Machine-learning estimates, not calculations

| Crystal | Functional | Interface separation energy [J/m2] |
|---|---|---|
| rhombohedral KPrO2(10-14) with a perovskite LaRhO3(001) overlayer | ML-r2SCAN+rVV10 | 1.3 |